Q: What does ML-r2SCAN+rVV10 give for tetragonal AgCuInGaS4 [I-4, tetragonal]?
A: The shear modulus is 23 GPa.